crystal & space group & functional & modulus of elasticity in shear [GPa] \\
\hline
Hf3Pt5 & P4/mmm & ML-r²SCAN & 72 \\
Zn$_{2}$VTi$_{5}$ & No. 139 & ML-r²SCAN & 47.9 \\